Properties predicted by machine learning for real and hypothetical materials.

When CsTlP<sub>2</sub>S<sub>6</sub> [Pmmn, No. 59] is calculated with ML-r2SCAN shifted to the HSE06 gap, the direct optical absorption onset E<sub>onset</sub> at 1 μm⁻¹ is 3.3 eV.
We ran ML-r2SCAN+rVV10 on Nd<sub>2</sub>SnTe<sub>2</sub>S<sub>3</sub> [C2/m, No. 12] and found that its P-wave velocity V<sub>P</sub> is 3.8 km/s.